Values estimated by a neural network for possibly hypothetical materials (not first-principles results)

Calculations on the Sc–Re antisite pair in ReSbSc$_2$Sr in P4/nmm, tetragonal (charge: 0) with ML-r2SCAN meta-GGA yield a defect formation energy E$_{form}$ of a closely spaced antisite pair of 2.24 eV.
Calculations on the Cu–Sb antisite pair in CuSbSc in P6$_3$/mmc, hexagonal (charge: 0) with ML-r2SCAN+rVV10 yield a defect formation energy E$_{form}$ of a closely spaced antisite pair of 2.64 eV.
With ML-r2SCAN+rVV10, we obtain for the As–Sb antisite pair in Al$_4$AsSb$_3$ in P$\bar{4}$3m, cubic (charge: 0) a defect formation energy E$_{form}$ of a closely spaced antisite pair of -0.15 eV.
Calculations on the S–H antisite pair in C$_9$H$_{15}$NOS in P$\bar{1}$, triclinic (charge: 0) with ML-r2SCAN meta-GGA yield a defect formation energy E$_{form}$ of a closely spaced antisite pair of 1.51 eV.
With ML-r2SCAN meta-GGA, we obtain for the In–Ba antisite pair in Ba$_{12}$InPd$_5$ in Immm, orthorhombic (charge: 0) a defect formation energy E$_{form}$ of a closely spaced antisite pair of 1.18 eV.
Calculations on the Al–Mn antisite pair in AlFe$_2$Mn in Fm$\bar{3}$m, cubic (charge: 0) with ML-r2SCAN meta-GGA yield a defect formation energy E$_{form}$ of a closely spaced antisite pair of 0.08 eV.
Calculations on Pt and Ga on each other's sites in CaPtGa2O5 in P21/m (charge: 0) with ML-r2SCAN meta-GGA yield a defect formation energy E$_{form}$ of a closely spaced antisite pair of 2.20 eV.
Calculations on the Co–Ru antisite pair in CoO$_6$RuSr$_3$ in C2/c, monoclinic (charge: 0) with ML-r2SCAN+U yield a defect formation energy E$_{form}$ of a closely spaced antisite pair of 1.59 eV.
Calculations on the Hf–Ca antisite pair in Ca$_2$HfO$_4$ in P$\bar{1}$, triclinic (charge: 0) with ML-r2SCAN meta-GGA yield a defect formation energy E$_{form}$ of a closely spaced antisite pair of 0.87 eV.
With ML-r2SCAN meta-GGA, we obtain for the Nb–La antisite pair in La$_7$Nb in Im$\bar{3}$m, cubic (charge: 0) a defect formation energy E$_{form}$ of a closely spaced antisite pair of 1.23 eV.
Calculations on the W–Bi antisite pair in Bi$_2$Rh$_9$W in P4/mmm, tetragonal (charge: 0) with ML-r2SCAN meta-GGA yield a defect formation energy E$_{form}$ of a closely spaced antisite pair of 0.78 eV.
With ML-r2SCAN+rVV10, we obtain for the Li–Sb antisite pair in Bi$_3$Li$_4$S$_8$Sb in P$\bar{4}$b2, tetragonal (charge: 0) a defect formation energy E$_{form}$ of a closely spaced antisite pair of 0.07 eV.
With ML-r2SCAN+rVV10, we obtain for Se and Te on each other's sites in GaPTeSe3 in P1 (charge: 0) a defect formation energy E$_{form}$ of a closely spaced antisite pair of 0.06 eV.
Calculations on Mn and Mg on each other's sites in Mn3Mg in P63/mmc (charge: 0) with ML-r2SCAN meta-GGA yield a defect formation energy E$_{form}$ of a closely spaced antisite pair of 0.43 eV.
Calculations on the Fe–Ga antisite pair in Fe$_6$GaSi in R$\bar{3}$m, rhombohedral (charge: 0) with ML-r2SCAN meta-GGA yield a defect formation energy E$_{form}$ of a closely spaced antisite pair of 0.12 eV.
Calculations on Sn and C on each other's sites in CSnO3 in R-3 (charge: 0) with ML-r2SCAN+rVV10 yield a defect formation energy E$_{form}$ of a closely spaced antisite pair of 3.78 eV.
Calculations on the Ga–Nb antisite pair in wolframite-type GaNbO$_4$ (charge: 0) with ML-r2SCAN meta-GGA yield a defect formation energy E$_{form}$ of a closely spaced antisite pair of 0.82 eV.
With ML-r2SCAN meta-GGA, we obtain for the Al–Be antisite pair in Al$_2$BeSe$_4$ in Fd$\bar{3}$m, cubic (charge: 0) a defect formation energy E$_{form}$ of a closely spaced antisite pair of 0.58 eV.
Calculations on Bi and In on each other's sites in BaBi3In3 in Pmmn (charge: 0) with ML-r2SCAN meta-GGA yield a defect formation energy E$_{form}$ of a closely spaced antisite pair of 0.50 eV.
Calculations on Te and K on each other's sites in K2Te2 in P-62m (charge: 0) with ML-r2SCAN meta-GGA yield a defect formation energy E$_{form}$ of a closely spaced antisite pair of 3.02 eV.
With ML-r2SCAN meta-GGA, we obtain for the Co–Al antisite pair in Al$_3$Au$_6$Co$_2$InMg$_4$ in P4/mmm, tetragonal (charge: 0) a defect formation energy E$_{form}$ of a closely spaced antisite pair of 0.90 eV.
Calculations on the As–Sb antisite pair in Al$_2$AsSb in P$\bar{4}$m2, tetragonal (charge: 0) with ML-r2SCAN+rVV10 yield a defect formation energy E$_{form}$ of a closely spaced antisite pair of -0.22 eV.
Calculations on the Ta–Zn antisite pair in SrTa$_4$Zn$_8$ in I$\bar{4}$m2, tetragonal (charge: 0) with ML-r2SCAN meta-GGA yield a defect formation energy E$_{form}$ of a closely spaced antisite pair of 1.39 eV.
With ML-r2SCAN meta-GGA, we obtain for the W–Sb antisite pair in C$_8$Sb$_2$SnTi$_8$W in P$\bar{3}$m1, trigonal (charge: 0) a defect formation energy E$_{form}$ of a closely spaced antisite pair of 3.75 eV.
With ML-r2SCAN meta-GGA, we obtain for the Au–Ba antisite pair in AuBa$_2$N in Cmcm, orthorhombic (charge: 0) a defect formation energy E$_{form}$ of a closely spaced antisite pair of 2.67 eV.
Calculations on Ge and Si on each other's sites in Ge2SiSe4 in P21/c (charge: 0) with ML-r2SCAN+rVV10 yield a defect formation energy E$_{form}$ of a closely spaced antisite pair of 1.22 eV.
Calculations on the P–Sc antisite pair in MnPSc in P4/nmm, tetragonal (charge: 0) with ML-r2SCAN meta-GGA yield a defect formation energy E$_{form}$ of a closely spaced antisite pair of 5.43 eV.
Calculations on P and Sn on each other's sites in Sn2PO4 in P-3 (charge: 0) with ML-r2SCAN meta-GGA yield a defect formation energy E$_{form}$ of a closely spaced antisite pair of 2.91 eV.
With ML-r2SCAN+rVV10, we obtain for the Ge–Te antisite pair in GeTe$_2$ in P4$_2$/nmc, tetragonal (charge: 0) a defect formation energy E$_{form}$ of a closely spaced antisite pair of 1.49 eV.
Calculations on the Al–Zn antisite pair in Al$_2$B$_2$Ir$_5$Zn in P4/mbm, tetragonal (charge: 0) with ML-r2SCAN meta-GGA yield a defect formation energy E$_{form}$ of a closely spaced antisite pair of 0.23 eV.
Calculations on the Li–Ga antisite pair in GaLi$_3$Sc$_3$ in I4$_1$32, cubic (charge: 0) with ML-r2SCAN meta-GGA yield a defect formation energy E$_{form}$ of a closely spaced antisite pair of 0.73 eV.
With ML-r2SCAN meta-GGA, we obtain for the Rh–As antisite pair in As$_2$BiMn$_3$Rh$_3$ in I$\bar{4}$2m, tetragonal (charge: 0) a defect formation energy E$_{form}$ of a closely spaced antisite pair of 2.20 eV.